* LaAlO3 [Cmcm], Mg on Al's site, in the growth that favours it most: ML-r2SCAN with HSE06 band edges (remark: further charges may be stable) defect formation enthalpy with the Fermi energy at midgap 0.27 eV
* MgBe2S3 [Cc], Br on S's site, in the growth that favours it most: ML-r2SCAN with HSE06 band edges (remark: further charges may be stable) defect formation enthalpy with the Fermi energy at midgap 0.35 eV
* orthorhombic beryllium tin nitride (BeSnN₂) [Pna2₁], Se_Sn center: an ML model of the study of a defect (r2SCAN+rVV10, against HSE06's band edges) (remark: further charges may be stable) ΔH_f of the defect at E_F = E_VBM + E_g/2 in its most favorable growth limit 3.27 eV
* Bi6TeO12 [R-3], Mn on Bi's site, in the growth that favours it most: ML-r2SCAN+rVV10 with HSE06 band edges (remark: further charges may be stable) defect formation enthalpy with the Fermi energy at midgap 1.36 eV
* orthorhombic As₄S₃ [Pnma], Znᵢ center: an ML model of the study of a defect (r2SCAN+rVV10, against HSE06's band edges) (remark: further charges may be stable) ΔH_f of the defect at E_F = E_VBM + E_g/2 in its most favorable growth limit 2.32 eV
* tetragonal CdMgGe₂P₄ [I4̄], Al_Ge center: an ML model of the study of a defect (r2SCAN, against HSE06's band edges) (remark: further charges may be stable) ΔH_f of the defect at E_F = E_VBM + E_g/2 in its most favorable growth limit 0.30 eV
* BaZn2As2 [Pnma], Ba on Zn's site, in the growth that favours it most: ML-r2SCAN with HSE06 band edges (remark: further charges may be stable) defect formation enthalpy with the Fermi energy at midgap 2.94 eV
* cubic calcium silicide (Ca₂Si) [Fm3̄m], Hᵢ center: an ML model of the study of a defect (r2SCAN, against HSE06's band edges) (remark: further charges may be stable) ΔH_f of the defect at E_F = E_VBM + E_g/2 in its most favorable growth limit 0.68 eV
* InGa4Sb5 [P21], interstitial H: an ML model of the study of a defect (r2SCAN+rVV10, against HSE06's band edges) (remark: further charges may be stable) ΔH_f of the defect at E_F = E_VBM + E_g/2 in its most favorable growth limit 1.88 eV
* orthorhombic barium neodymium gallium oxide (BaNdGaO₄) [P2₁2₁2₁], Ca_Nd center, growth conditions giving the lowest defect formation energy: ML-r2SCAN with HSE06 band edges (remark: further charges may be stable) defect formation enthalpy with the Fermi energy at midgap -0.17 eV
* TiO2 [Pbca], Lu on Ti's site, in the growth that favours it most: ML-r2SCAN with HSE06 band edges (remark: further charges may be stable) defect formation enthalpy with the Fermi energy at midgap 1.23 eV
* orthorhombic GaMg₂Ge₂P₅ [C222₁], Mgᵢ center, growth conditions giving the lowest defect formation energy: ML-r2SCAN+rVV10 with HSE06 band edges (remark: further charges may be stable) defect formation enthalpy with the Fermi energy at midgap 2.14 eV
* brownmillerite GaScSr₂O₅, F_O center, growth conditions giving the lowest defect formation energy: ML-r2SCAN with HSE06 band edges (remark: further charges may be stable) defect formation enthalpy with the Fermi energy at midgap -0.11 eV
* orthorhombic BRhO₃ [Pnma], V_Rh center, growth conditions giving the lowest defect formation energy: ML-r2SCAN with HSE06 band edges (remark: further charges may be stable) defect formation enthalpy with the Fermi energy at midgap 2.78 eV
* SrZn2Ge2O7 [Cmcm], Pm on Sr's site, in the growth that favours it most: ML-r2SCAN with HSE06 band edges (remark: further charges may be stable) defect formation enthalpy with the Fermi energy at midgap -0.39 eV
* Y2Se3 [Fddd], Nd on Y's site, in the growth that favours it most: ML-r2SCAN with HSE06 band edges (remark: further charges may be stable) defect formation enthalpy with the Fermi energy at midgap 0.22 eV
* cubic cerium oxide (CeO₂) [Fm3̄m], Ga_Ce center, growth conditions giving the lowest defect formation energy: ML-r2SCAN with HSE06 band edges (remark: further charges may be stable) defect formation enthalpy with the Fermi energy at midgap 2.65 eV
* monoclinic indium aluminum nitride (InAl₃N₄) [Cm], Sb_In center: an ML model of the study of a defect (r2SCAN, against HSE06's band edges, with one trapped carrier's self-interaction removed) (remark: further charges may be stable) ΔH_f of the defect at E_F = E_VBM + E_g/2 in its most favorable growth limit 1.80 eV
* orthorhombic scandium indium telluride (ScInTe₃) [Cmc2₁], Zn_In center, growth conditions giving the lowest defect formation energy: ML-r2SCAN+rVV10 with HSE06 band edges (remark: further charges may be stable) defect formation enthalpy with the Fermi energy at midgap 0.07 eV
* cubic sodium bismuth antimonide (Na₈BiSb₇) [F4̄3m], Hᵢ center: an ML model of the study of a defect (r2SCAN, against HSE06's band edges) (remark: further charges may be stable) ΔH_f of the defect at E_F = E_VBM + E_g/2 in its most favorable growth limit 1.11 eV
* trigonal Zn₂Sr₂O₂SeS [P3m1], Li_Sr center, growth conditions giving the lowest defect formation energy: ML-r2SCAN with HSE06 band edges (remark: further charges may be stable) defect formation enthalpy with the Fermi energy at midgap 1.01 eV
* monoclinic Mg₂Li₃SbS₆ [C2/m], Mg_Sb center, growth conditions giving the lowest defect formation energy: ML-r2SCAN with HSE06 band edges (remark: further charges may be stable) defect formation enthalpy with the Fermi energy at midgap 1.02 eV
* BeCdSi2P4 [I-4], Pr on Cd's site, in the growth that favours it most: ML-r2SCAN with HSE06 band edges (remark: further charges may be stable) defect formation enthalpy with the Fermi energy at midgap 2.38 eV
* monoclinic GaBa₂GeN [P2₁/m], Oᵢ center, growth conditions giving the lowest defect formation energy: ML-r2SCAN+rVV10 with HSE06 band edges (remark: further charges may be stable) defect formation enthalpy with the Fermi energy at midgap 1.42 eV
* orthorhombic GeAs₂ [Pbam], C_As center, growth conditions giving the lowest defect formation energy: ML-r2SCAN+rVV10 with HSE06 band edges (remark: further charges may be stable) defect formation enthalpy with the Fermi energy at midgap 2.47 eV
* orthorhombic CdCu₂SiTe₂S₂ [Fmm2], Pd_Cd center, growth conditions giving the lowest defect formation energy: ML-r2SCAN with HSE06 band edges (remark: further charges may be stable) defect formation enthalpy with the Fermi energy at midgap 0.85 eV
* monoclinic gallium aluminum nitride (Ga₃AlN₄) [Cm], Co_Ga center: an ML model of the study of a defect (r2SCAN, against HSE06's band edges) (remark: further charges may be stable) ΔH_f of the defect at E_F = E_VBM + E_g/2 in its most favorable growth limit 2.44 eV
* orthorhombic indium tin oxide (In₂SnO₅) [Cmcm], At_O center, growth conditions giving the lowest defect formation energy: ML-r2SCAN with HSE06 band edges (remark: further charges may be stable) defect formation enthalpy with the Fermi energy at midgap 0.92 eV
* orthorhombic CsBF₄ [Pnma], Si_B center, growth conditions giving the lowest defect formation energy: ML-r2SCAN with HSE06 band edges (remark: further charges may be stable) defect formation enthalpy with the Fermi energy at midgap 0.06 eV
* CuPt2S4 [P2/m], P on S's site, in the growth that favours it most: ML-r2SCAN with HSE06 band edges (remark: further charges may be stable) defect formation enthalpy with the Fermi energy at midgap 1.32 eV
* tetragonal magnesium mercury cadmium selenide (MgHgCd₂Se₄) [I4̄2m], Fᵢ center, growth conditions giving the lowest defect formation energy: ML-r2SCAN+rVV10 with HSE06 band edges (remark: further charges may be stable) defect formation enthalpy with the Fermi energy at midgap 1.58 eV
* orthorhombic strontium aluminum antimonide (Sr₃AlSb₃) [Cmce], Si_Al center, growth conditions giving the lowest defect formation energy: ML-r2SCAN+rVV10 with HSE06 band edges (remark: further charges may be stable) defect formation enthalpy with the Fermi energy at midgap 0.60 eV